# Surrogate-model predictions for real and hypothetical materials

When non-crystalline Ti0.44Al0.35Ba0.21O1.615 is calculated with ML-r2SCAN+rVV10 (remark: a learned potential made the glass), the Young's modulus of elasticity is 87 GPa. We ran ML-DFT (r2SCAN) on TaNbFe2Ge2 (#121) (remark: without LO-TO splitting) and found that its highest-frequency Γ mode without LO–TO splitting is 303 cm⁻¹.